ML-r²SCAN predicts that Pd<sub>3</sub>Co<sub>2</sub>Al<sub>2</sub> [C2/m, monoclinic] has a 700–1350 nm absorption cross section per volume of a sphere in water in the small-particle limit of 4.88 μm²/μm³. ML-r²SCAN shifted to the HSE06 gap gives ZnMn<sub>3</sub>O<sub>4</sub> [P-43m, cubic] a long-wavelength refractive index of 2.01. ML-r²SCAN predicts that Sr<sub>5</sub>Zn<sub>2</sub>Al [I4/mcm, tetragonal] has a resistivity–mean free path product along the best axis of 32.7 ×10⁻¹⁶ Ω m². ML-r²SCAN gives Lu<sub>8</sub>Hf<sub>7</sub>ThCu<sub>16</sub>P<sub>16</sub> [P1, triclinic] a 700–1350 nm absorption cross section per volume of a sphere in water in the small-particle limit of 5.72 μm²/μm³. ML-r²SCAN+rVV10 gives Cs<sub>3</sub>Sc<sub>3</sub>ZrSe<sub>8</sub> [R-3m, rhombohedral] a m<sub>e</sub>*[001] of 1.41 mₑ. ML-r²SCAN+rVV10 gives Pr<sub>3</sub>GaN [Pm-3m, cubic] a speed of sound (transverse waves) of 2.83 km s⁻¹. ML-r²SCAN gives Ba3CrN3 [Cmcm] an average acoustic velocity of 2.46 km s⁻¹. ML-HSE predicts that ZnSiB<sub>2</sub>S<sub>6</sub> [C2, monoclinic] has an estimated minimum direct band gap of 3.43 eV. ML-r²SCAN predicts that Ge(ThO<sub>3</sub>)<sub>2</sub> [C2/m, monoclinic] (for T = 300 K) has an isochoric heat capacity per unit volume of 2.46 MJ/(m³ K). ML-r²SCAN+U gives NaNiAsO<sub>4</sub> [R-3, rhombohedral] a Debye temperature from the mean phonon frequency of 695 K. ML-r²SCAN+rVV10 predicts that MgBe4Se3S2 [Cmc21] has an estimated minimum direct band gap of 3.69 eV. ML-r²SCAN gives BaSrAg<sub>4</sub>F<sub>14</sub> [P4mm, tetragonal] a zero-point energy correction of 40.9 meV per atom. ML-r²SCAN gives CuPt [P-3m1] a J<sub>s</sub> of 0.020 T. ML-r²SCAN gives TiRh<sub>2</sub>Sn<sub>2</sub> [P4/nmm, tetragonal] an average interband ε₂ between 800 and 2500 nm of 31.3. ML-r²SCAN predicts that Y<sub>2</sub>ZrZn<sub>3</sub>Cu<sub>2</sub>Hg<sub>12</sub> [Immm, orthorhombic] has a visible transmittance T<sub>vis</sub> at a film thickness of 10 nm of 19.0 %. ML-r²SCAN gives Pd2CdAl [Fm-3m] an average acoustic velocity of 2.19 km s⁻¹.